Surrogate-model predictions

[ML-estimated HSE06] hexagonal La2O3, interstitial Li in the first coordination shell of Mg on the La sublattice (remark: shallow levels aren't counted): E(0/-1) − E_VBM = 5.2 eV
[ML-HSE06] 2H-MoS2, Y on Mo's site next to interstitial N: binding energy of the pair in charge state 0 = 1.07 eV